Estimates, from a fitted model

Columns: ML-estimated Vickers hardness H_V [GPa]; ML-estimated Debye temperature [K]
Ge<sub>1.41</sub>Nb<sub>2.59</sub>: 9.8 430
monoclinic Cd<sub>2</sub>B<sub>5</sub>H<sub>7</sub>O<sub>13</sub> [P2<sub>1</sub>/c]: 3.57 450
SrNdAgS3: 2.26 260
Er<sub>2</sub>Ir<sub>2</sub>S<sub>7</sub>: 5.7 280
Zr<sub>0.7</sub>W<sub>0.3</sub>C: 25.5 660
La<sub>8</sub>Si<sub>11</sub>: 5.5 340
PtPdN<sub>4</sub>: 15.6 460
AgTlHgSiSe4 [I-4]: 1.15 150
MgO6Sc2Zr: 11.1 630
Bi<sub>1.0275</sub>Al<sub>0.3425</sub>Sb<sub>0.55</sub>Pt: 4.55 190
GaCuHg<sub>2</sub>S<sub>4</sub>: 1.71 220
KH4BrO2: 0.57 240
Ru<sub>0.89</sub>Fe<sub>0.0008</sub>Os<sub>0.0792</sub>Ir<sub>0.03</sub>As<sub>2</sub>: 9.9 450
Ag<sub>1.99</sub>Cu<sub>0.01</sub>Zn<sub>0.9</sub>Fe<sub>0.1</sub>SnS<sub>4</sub>: 2.11 230
Os<sub>3</sub>Si<sub>2</sub>: 13.7 330
Co0.13Cu0.01Ni0.87As0.98SeS0.01: 6.3 310
aluminum monoselenide (AlSe): 1.82 240
HfZrTi: 2.47 250
Hf<sub>2.5</sub>Ni<sub>2</sub>Sn<sub>0.5</sub>: 9.5 280
Ti<sub>2</sub>InP: 3.84 390
K<sub>6</sub>Si<sub>3</sub>Cd<sub>3</sub>As<sub>2</sub>P<sub>6</sub>: 3.10 250
Lu2Be5NiSi: 11.5 470
Ti<sub>1.08</sub>Nb<sub>0.855</sub>V<sub>0.045</sub>Cr<sub>4.02</sub>: 8.9 480
cubic Ta<sub>0.67</sub>Mo<sub>3.33</sub> [Im-3m]: 3.37 420
Sr<sub>3</sub>Dy<sub>3</sub>Ag<sub>3</sub>As<sub>2</sub>Se<sub>12</sub>: 1.83 220
Cu<sub>3</sub>MgTa<sub>2</sub>O<sub>9</sub>: 8.9 410
Ni0.384Fe0.4Pd0.016Cr0.2: 1.95 430
Ta0.5Mo3.5: 3.62 430
Zr<sub>5</sub>Ni<sub>4</sub>: 7.3 270
Ti<sub>3</sub>MnS<sub>6</sub>: 4.17 390
Cd<sub>0.15</sub>Hg<sub>0.85</sub>I<sub>2</sub>: 0.441 95
SiPd<sub>4</sub>: 5.01 280